formula, space group, case, theory, result
Tb4Gd3TlO12, P6_3/mmc, T = 300 K, ML-r2SCAN+U, isochoric volumetric heat capacity 2.25 MJ/(m³ K)
LiFe(AsO4)(OH), P-1, -, ML-HSE06, electronic polarisability 9.9 Å³ per formula unit